crystal  functional  remark  work of separation [J/m²]
film of Fm-3m Mg2Si(111) on I4/mmm HfH2(101)  ML-r2SCAN+rVV10  this method failed a lab check  1.29
film of P4/mmm FePd(100) on P4/mmm NbIr(101)  ML-r2SCAN+rVV10  this method failed a lab check  4.18
film of P63/mmc VP(10-10) on P3221 SiO2(01-11)  ML-r2SCAN+rVV10  this method failed a lab check  1.01
film of I4/mmm In(101) on F-43m GaAs(100)  ML-r2SCAN+rVV10  this method failed a lab check  1.21